Estimates for ideal, clean interfaces

## 3C-Ag(111) deposited on cubic K₂PdCl₆(111)
estimated r²SCAN+rVV10 results
remark: this method failed a lab check: work of separation
work of separation: 0.99 J m⁻²